Estimates, from a fitted model

Columns: ML-estimated indentation hardness [GPa]; ML-estimated heat of formation [eV/atom]; ML-estimated polycrystalline shear modulus [GPa]; ML-estimated Debye characteristic temperature [K]; ML-estimated volume per atom V₀ [Å³]
TbAgMn4 = 4.6, -0.11, 47.4, 300, 16.86
Ti<sub>0.19</sub>Zr<sub>0.81</sub>B<sub>2</sub> = 23, -1.05, 235, 960, 9.93
NbSb<sub>2</sub>O<sub>5</sub> (C2/c) = 3.5, -2.00, 37.0, 330, 14.67
Ti<sub>0.1</sub>W<sub>0.9</sub>C = 29, -0.25, 257, 640, 10.50
EuLaCuO3 = 5.3, -2.86, 45.0, 320, 15.71
GeAsRh = 7.6, -0.46, 80, 360, 16.44
Al<sub>4</sub>N<sub>3</sub> = 15, -1.27, 112, 830, 10.71
Fe<sub>2</sub>Na<sub>2</sub>Te<sub>3</sub>O<sub>9</sub> = 2.9, -1.46, 22.0, 290, 14.71